Neural-network predictions (not simulated directly):

ML-r2SCAN predicts that tetragonal YAgCdF$_6$ in P4$_2$nm has an electron band mass of 0.6 m_0.